Rough figures, taken from calculations and perturbed at random.

With approximate r²SCAN, the segregation energy (from the interior of Si0.25Ge0.75) for In in place of Ge or Si at the interface of Ge on Si0.25Ge0.75(001) (0.79×10¹⁴ per cm²) (remark: the alloy is an ordered stand-in) is -0.1 eV.
Next is a Pd (001) coating on Sc2Si2O7 (110) (thortveitite type) (remark: this method failed a lab check: a work of adhesion's change between two substrates), where approximate r²SCAN+rVV10 puts the work of separation at about 1.13 J/m².
The lowest energy found relative to the nearest pair (charge -1, 5.68 Å apart) obtained with approximate r²SCAN for Ga on Ge's site next to Si on Ge's site in diamond-cubic Ge (Fd-3m) is about -0.14 eV.
Estimated transition level above valence band (+2/+1) for an Al_Hf-Ta_Hf pair in monoclinic hafnium zirconium oxide HfZrO4 (Pc, an ordered alloy) (remark: the host may rearrange around Al_Hf–Ta_Hf(+2)) (approximate PBE0): 0.9 eV.
We consider Sb for Si in plane 5 (site 1, with 4 Si as neighbours) at a contact of amorphous Pt0.50Si0.50 on Si, sample 1, for which the approximate HSE06 + SOC segregation energy from the bulk is -0.8 eV.
The valence offset (film less substrate) that approximate r²SCAN+rVV10 with HSE06 band edges assigns to the BaCO3 (001) [Pnma]/GaN (111)A [F-43m] heterojunction is -2.2 eV.
Result for substitutional B on Ge or Si sites at the Ge/Si0.25Ge0.75(001) interface (1.59×10¹⁴ per cm²) (remark: the alloy is an ordered stand-in), approximate r²SCAN level, energy relative to the main interface site (in place of Ge, in the sixth atomic layer of Si0.25Ge0.75): 0.1 eV.
At the approximate HSE06 + SOC level, the shift of the electron barrier for a-Ti0.33(Si,Ge)0.67/Si0.5Ge0.5 contact sample 2 with Sn incorporated on Ge site 3 (layer 1, neighbouring atoms: 1 Ti, 2 Ge, 1 Si) is about -0.08 eV.
We consider an Al_C-O_C pair in diamond (C), for which the approximate HSE06 binding energy (positive if they attract) (between neutral defects) is about 5.63 eV.
What does approximate r²SCAN+rVV10 with HSE06 band edges give for the valence offset (film less substrate) of the Cu2ZnSiS4 (010) [Pmn2_1]/MoTe2 (0001) [P6_3/mmc] heterojunction? about -0.44 eV.
If you need the work of separation for IrGe (001) [Pnma]/PrPt2 (100) [Fd-3m], approximate r²SCAN+rVV10 gives about 3.09 J/m².
Within approximate r²SCAN+rVV10 with HSE06 band edges, the valence offset (film less substrate) for the SiO2 (10-10) [P3_221]/GaP (110) [F-43m] heterojunction comes to -3.02 eV.
For an In_Ga-N_O pair in monoclinic Ga2O3, the approximate r²SCAN transition level above valence band (+1/0) is about 0.94 eV.
The approximate r²SCAN+rVV10 with HSE06 band edges functional places the electron barrier from the lower sheet into the upper for SnSe2 on GeH (remark: unreliable, as it has next to no gap) at -1.33 eV.
